Machine-learning estimates, not calculations

surrogate HSE06 gives Ga on Si's site next to Pt on Si's site in 4H-SiC in P63mc an association energy for p-type limit, EF = Ev (positive = bound) of 0.6 eV. ML-predicted HSE06 gives the (Ga_Si + Se_Si) complex in diamond cubic Si an association energy for Ga_Si^- + Se_Si^+ → (Ga_Si–Se_Si)^0 (positive = bound) of 0.99 eV. ML-estimated HSE06 predicts that the (B_In + Hf_In) complex in zinc-blende InP in F-43m, No. 216 has an association energy for B_In^0 + Hf_In^+ → (B_In–Hf_In)^+ (positive = bound) of -0.01 eV. ML-estimated HSE06 gives the (Sb_Si + H_i) complex in zinc-blende Si0.5Ge0.5 (alloy with ordered site occupancy) an association energy for Sb_Si^+ + H_i^+ → (Sb_Si–H_i)^2+ (positive = bound) of -0.32 eV. estimated HSE06 gives the (Si_Al + K_i) complex in cubic AlAs an association energy for Si_Al^+ + K_i^+ → (Si_Al–K_i)^2+ (positive = bound) of -0.34 eV. surrogate HSE06 gives Re on Zr's site next to interstitial O in HfZrO4 in Pc (an ordered alloy) an association energy for Re_Zr^2+ + O_i^2- → (Re_Zr–O_i)^0 (positive = bound) of 1.01 eV. estimated HSE06 gives the (Cu_Si + O_i) complex in quartz (SiO2) in P3221, No. 154 an association energy for neutral pair from neutral constituents (positive = bound) of 2.34 eV. ML-HSE06 predicts that the (Si_N + V_Ga) complex in hexagonal GaN has an association energy for neutral pair from neutral constituents (positive = bound) of 4.69 eV.